To the reader: each result here is what a machine-learned model estimates the named functional would give, not a calculation or measurement. Some random noise has been added.

Using estimated r²SCAN, we find that the work of separation for the Sn(100)-on-Pd₂Si(11-21) interface carrying 11.3 atoms/nm² of nitrogen (remark: not checked against measurements) is 0.5 J/m².
Evaluating the work of separation for the Sn(100)/HfGeO₄(001) interface with 5.3 nitrogen atoms per square nanometre (remark: not checked against measurements) with estimated r²SCAN gives 0.23 J/m².
Estimated r²SCAN puts the separation energy per unit area (after relaxation, impurity kept on the side that minimizes the energy) for an interface holding phosphorus at a coverage of 0.41 ML between Au(001) and polar orthorhombic hafnia-type ZrO₂(210) (remark: not checked against measurements) at about 0.69 J/m².
System: rutile-type TiO₂(100) covered first with 8.6e14 atoms/cm² of fluorine and then with Pt(001) (remark: this method failed a lab check: a work of adhesion's change between two substrates); functional: estimated r2SCAN+rVV10; relaxed adhesion energy (work per area to split the interface, minimized over which surface keeps the impurity): about 1.3 J/m².
